ML estimates for real and hypothetical materials:

## Sb(0001) contact to monolayer h-BN
ML-r2SCAN+rVV10 results
ideal work of separation (unrelaxed): 0.2 J m-2

## ZrSiS contact to monolayer MoSe2
ML-r2SCAN+rVV10 results
ideal work of separation (unrelaxed): 0.3 J m-2

## monolayer PtSe2 on Sn(100)
ML-r2SCAN+rVV10 results
ideal work of separation (unrelaxed): 0.5 J m-2

## monolayer SnO on Sb(01-12)
ML-r2SCAN+rVV10 results
ideal work of separation (unrelaxed): 0.3 J m-2

## Re(10-10) contact to monolayer TiS3
ML-r2SCAN+rVV10 results
ideal work of separation (unrelaxed): 5.1 J m-2

## Pt(110) contact to monolayer PdS2
ML-r2SCAN+rVV10 results
ideal work of separation (unrelaxed): 1.8 J m-2

## Y(10-10) contact to monolayer PtSe2
ML-r2SCAN+rVV10 results
ideal work of separation (unrelaxed): 4.3 J m-2

## Au(110) contact to monolayer arsenene
ML-r2SCAN+rVV10 results
ideal work of separation (unrelaxed): 1.0 J m-2

## VTe2 contact to monolayer MoTe2
ML-r2SCAN+rVV10 results
ideal work of separation (unrelaxed): 0.3 J m-2

## monolayer WSe2 on ZrSiS
ML-r2SCAN+rVV10 results
ideal work of separation (unrelaxed): 0.3 J m-2

## HfN(100) contact to monolayer TiS3
ML-r2SCAN+rVV10 results
ideal work of separation (unrelaxed): 3.5 J m-2

## monolayer HfSe2 on Bi(0001)
ML-r2SCAN+rVV10 results
ideal work of separation (unrelaxed): 0.3 J m-2